Surrogate-model predictions

With ML-r²SCAN+rVV10, we obtain for Fm-3m ZrB12(100) on R-3c Ga2O3(01-12) (remark: this method failed a lab check: work of separation) a W_sep of 2.93 J/m^2.

With ML-r²SCAN+rVV10, we obtain for cubic Pd3Sn (100)/hexagonal WS2 (0001) (remark: this method failed a lab check: work of separation) a W_sep of 1.37 J/m^2.